Surrogate-model predictions

[ML-predicted r²SCAN+rVV10] cubic GaAs(111)A grown on trigonal MgO2H2(0001): work of separation = 0.38 J/m²
[ML-predicted r²SCAN+rVV10] trigonal Sc2C(10-10) grown on rhombohedral CuAlO2(11-20) (remark: this method failed a lab check: work of separation): work of separation = 1.7 J/m²
[ML-predicted r²SCAN+rVV10] Hf(0001) in contact with Mg-terminated KMgF3(001) (cubic perovskite structure) (remark: this method failed a lab check: a work of adhesion's change between two substrates): work of separation = 0.88 J/m²
[ML-predicted r²SCAN+rVV10] hexagonal Hf5Si3(10-10) grown on hexagonal Ru(10-11): work of separation = 5.4 J/m²
[ML-predicted r²SCAN+rVV10] cubic CoGa(110) grown on FeSi-type PdGa(110): work of separation = 2.92 J/m²
[ML-predicted r²SCAN+rVV10] monoclinic TaAs2(20-1) grown on cubic ScSe(100): work of separation = 1.73 J/m²
[ML-predicted r²SCAN+rVV10] F-43m AlAs(110) on Pnma LaInO3(001): work of separation = 1.99 J/m²
[ML-predicted r²SCAN+rVV10] I-4 Cu2ZnSnSe4(100) on P4/nmm BiOI(001): work of separation = 0.2 J/m²
[ML-predicted r²SCAN+rVV10] cubic SrS(100) grown on tetragonal CdSnAs2(100): work of separation = 0.28 J/m²
[ML-predicted r²SCAN+rVV10] rhombohedral BiFeO3(11-20) grown on cubic ZnS(110): work of separation = 1.21 J/m²
[ML-predicted r²SCAN+rVV10] tetragonal NbAs(001) grown on monoclinic HfS3(001) (remark: this method failed a lab check: work of separation): work of separation = 3.16 J/m²
[ML-predicted r²SCAN+rVV10] Ag(001) on Si3N4(0001) (β-silicon nitride structure) (remark: this method failed its lab check): work of separation = 1.08 J/m²